crystal	symmetry	system	functional	result
tetragonal Bi2AgMgBa(114) surface	I-4m2, No. 119	-	ML-RPBE	H adsorption energy (RPBE) 0.22 eV
tetragonal Ga5Mn2(100) surface	P4/mbm, No. 127	-	ML-RPBE	CH3 adsorption energy using the revised PBE functional of Hammer, Hansen and Nørskov 0.83 eV
Hf6O2H	Pnnm	(011) surface	ML-r²SCAN	adsorption energy E_ads of F at the r2SCAN level -2.96 eV
tetragonal BaAu3(100) surface	P4/m, No. 83	-	ML-RPBE	H adsorption energy (RPBE) 0.14 eV
monoclinic Ga3Sm5CsTe11As(010) surface	C2, No. 5	-	an ML model of the study of adsorption in HSE06 (starting from r2SCAN's structures)	oxygen adsorption energy calculated with the HSE06 hybrid functional 0.24 eV
delta-strontium metasilicate(001) surface	-	-	an ML model of the study of adsorption in HSE06+D4 (starting from r2SCAN's structures)	E_ads of OH (HSE06+D4) 2.23 eV
Cr23C6-type Co23B6(111) surface	-	-	ML-RPBE	CH3 adsorption energy using the revised PBE functional of Hammer, Hansen and Nørskov 0.48 eV
orthorhombic BaGaNb(110) surface	Cmcm, No. 63	-	ML-RPBE	CO adsorption energy using the revised PBE functional of Hammer, Hansen and Nørskov -1.56 eV